Values estimated by a neural network for real and hypothetical materials (not calculations)

ML-r2SCAN gives Ta3O7F (C2) (remark: without LO-TO splitting) a highest zone-center phonon of 944 cm⁻¹.